Rough figures, taken from calculations and perturbed at random.

For the transition level above valence band (+3/+2) of Si on La's site next to interstitial O in hexagonal La2O3 (P-3m1), approximate hybrid DFT (HSE06) yields 0.73 eV.
The approximate r2SCAN+rVV10 with HSE06 band edges functional places the electron barrier for monolayer h-BN on Ni(111) at about 1.90 eV.
Note on migration of the Si_Al–V_Al pair in Al₂O₃ (R-3c, rhombohedral, corundum, 2- charge state): migration barrier (within the (0 0 1) plane) with approximate DFT (r2SCAN) is about 2.0 eV.
The approximate DFT (r2SCAN) value of the transition level above valence band (+1/0) for titanium on the aluminum site in corundum (Al₂O₃) is 4.22 eV.
Property: binding energy (positive if they attract) (between neutral defects); system: the complex formed by aluminum on the silicon site and the copper interstitial in α-quartz SiO₂ (P3₂21, trigonal); approximate hybrid DFT (HSE06) value: about 7.07 eV.
With the approximate hybrid DFT (HSE06) functional, the transition level above valence band (-1/-2) for As on N's site next to Li on Ga's site in wurtzite GaN (P63mc) (remark: As_N–Li_Ga can rearrange into a lower defect) works out to 1.6 eV.
Question: For substitutional Sn on the Al or Ga site at the Al₀.₅Ga₀.₅As/GaAs(001) heterointerface (1.56 × 10¹⁴ atoms per square centimeter), what is the segregation energy (from the interior of Al0.5Ga0.5As) in approximate DFT (r2SCAN)? Answer: about 0.01 eV.
For a system consisting of migration of the La_Y–V_Y pair in YOF (R-3m, rhombohedral, rhombohedral, 3- charge state), the approximate hybrid DFT (HSE06) migration barrier (within the (0 0 1) plane) is about 3.52 eV.
Q: What is the approximate r2SCAN+rVV10 with HSE06 band edges electron barrier from the lower sheet into the upper for a vertical W₀.₂₅Mo₀.₇₅Se₂/HfNCl heterostructure of monolayers? A: -0.3 eV.
System: Ta migration by the vacancy mechanism in Cu (Fm-3m, fcc, on Cu's site, paired with a vacancy of Cu); functional: approximate DFT (r2SCAN); solute-vacancy binding energy (positive if they attract): about 0.09 eV.
Going by approximate HSE06 + SOC, the electron barrier from the first layer into the second for the interface of Ga₀.₅Al₀.₅Sb with Ga₀.₀₆₂₅Al₀.₉₃₇₅Sb, coherently strained to (001)-oriented GaSb should be 0.00 eV.
